Surrogate-model predictions

At the ML-predicted r2SCAN+rVV10 level, NiF<sub>2</sub>(100) (P4<sub>2</sub>/mnm) covered by Pd<sub>13</sub>Te<sub>3</sub>(100) (Fd-3m) (remark: this method failed a lab check: work of separation) shows a work of separation W<sub>sep</sub> of 0.75 J/m2.